Approximate values: calculated results with some random noise added.

Checked the approximate r2SCAN transition level ε(2−/3−) measured from the VBM for Mg incorporated on the Si sublattice complexed with Be incorporated on the Si sublattice in 4H-CSi and got 0.90 eV.
At the approximate PBE0 level, the transition level ε(1+/1−) measured from the VBM for F on O's site next to Ga on Al's site in theta-Al2O3 (C2/m) is 5.67 eV.
Next is Cu on Ga's site next to Ga on As's site in zinc-blende GaAs (F-43m) (remark: Cu_Ga–Ga_As can rearrange into a lower defect), where approximate HSE06 puts the acceptor ionization energy (0/1−) at about 0.25 eV.
Q: What is the approximate r2SCAN transition level ε(5+/4+) measured from the VBM for an interstitial Li atom complexed with C incorporated on the O sublattice in monoclinic Ga₂O₃ (remark: C_O–Li_i(+5) may not be converged; the host may rearrange around C_O–Li_i(+4); the host may rearrange around C_O–Li_i(+5))? A: 0.40 eV.
For S incorporated on the O sublattice in c-In₂O₃ (remark: the host may rearrange around S_O(+4); S_O(+4) may not be converged), we find the approximate HSE06 transition level ε(4+/2+) measured from the VBM to be 1.35 eV.
For the transition level ε(2+/0) measured from the VBM of Ga incorporated on the Al sublattice complexed with C incorporated on the O sublattice in α-Al₂O₃ (R3̄c), approximate PBE0 yields about 3.5 eV.
Density functional theory with approximate HSE06 puts the acceptor ionization energy (0/1−) for W on In's site next to a vacancy of Ga in InGaZnO4 (P2/m, an ordered alloy) (remark: W_In–v_Ga(0) can rearrange into a lower defect; W_In–v_Ga can rearrange into a lower defect) at about 2.73 eV.
What does approximate HSE06 give for the transition level ε(1−/3−) measured from the VBM of Ca on Y's site next to a vacancy of Y in cubic Y2O3 (Ia-3) (remark: the host may rearrange around Ca_Y–v_Y(-1))? 2.57 eV.
Using approximate PBE0, we find that the transition level ε(1+/0) measured from the VBM for Li incorporated on the Ga sublattice complexed with F incorporated on the O sublattice in β-Ga₂O₃ is 2.03 eV.
The transition level ε(1+/0) measured from the VBM obtained with approximate r2SCAN for Y incorporated on the Hf sublattice complexed with W incorporated on the Hf sublattice in monoclinic HfO₂ is about 2.97 eV.
With exchange and correlation described by approximate HSE06, the acceptor ionization energy (0/1−) for Sr incorporated on the Hf sublattice complexed with Sc incorporated on the Hf sublattice in ferroelectric orthorhombic HfO₂ is about 1.05 eV.
Evaluating the acceptor ionization energy (0/1−) for an interstitial Li atom complexed with a Si monovacancy in low quartz (O₂Si) (remark: the host may rearrange around v_Si–Li_i(0); the host may rearrange around v_Si–Li_i(-1)) with approximate r2SCAN gives about 1.71 eV.
